Estimates for ideal, clean interfaces

At the estimated r2SCAN+rVV10 level, silicon carbide (111)A (F4̄3m) grown on neodymium oxide (0001) shows a work of separation of 2.4 J/m².

According to estimated r2SCAN+rVV10, titanium nitride (100) grown on platinum diphosphide (100) (remark: this method failed a lab check: work of separation) has a work of separation of 2.25 J/m².